Within ML-r²SCAN+rVV10 with HSE06 band edges, a Tl(0001) coating on CaWO4(001) (scheelite type) is found to have an electron injection barrier of 0.81 eV. The (110) surface of Tl2MoO6 (space group I41/acd) was studied in ML-DFT (r2SCAN), where its E_surf equals 0.47 J/m^2. Within ML-DFT (r2SCAN), BaSr2P2O8 (space group R-3, #148) (for T = 300 K) is found to have a phonon thermal conductivity of the isotopically pure crystal of 1.68 W/(m K). Ge in dilute solid solution in W (space group Im-3m, #229) was studied in ML-DFT (r2SCAN), where its enthalpy of solution from the pure element equals 1.20 eV. Within ML-DFT (r2SCAN), the MgAu–AlGaN2(000-1) interface is found to have an interface energy of 1.50 J/m^2. Within ML-hybrid DFT (HSE06), NaHf2P3O12 (space group R-3c, #167) is found to have a high-frequency dielectric constant of 2.64. Within ML-hybrid DFT (HSE06), the (211) facet of barium cerium oxide Ba3Ce2O7 (space group I4/mmm, #139) (from the bulk band edges) is found to have an ionization potential of 4.80 eV. Within ML-r²SCAN+D3, As–Sb–Se glass (11 at.% As, 27 at.% Sb and 62 at.% Se) (remark: a learned potential made the glass) is found to have a formation energy of -0.12 eV per atom. NH4ZnCl3 (space group P1, #1) was studied in ML-r²SCAN+rVV10, where its estimated E_gap equals 4.83 eV. Within ML-DFT (r2SCAN), the (001) facet of molybdenum manganese boride Mo3Mn3B4 (space group Amm2, #38) is found to have a vacuum work function of 4.17 eV. amorphous La60Sc20Si13Ta7 oxide was studied in ML-DFT (r2SCAN) (remark: a learned potential made the glass), where its formation energy equals -3.47 eV per atom. Within ML-r²SCAN+rVV10, a neutral Te vacancy in Ge8Te7S (space group R3m) (Te-rich) is found to have a defect formation enthalpy ΔHf of 1.90 eV.